Estimates for ideal, clean interfaces

When tetragonal WO3(001) on a monoclinic Ca3V2O8(100) substrate is calculated with ML-r2SCAN+rVV10, the work of separation is 0.6 J/m².
We ran ML-r2SCAN+rVV10 on pyrite-type PdSb2(110) on an A15 Nb3Au(110) substrate and found that its work of separation is 3.4 J/m².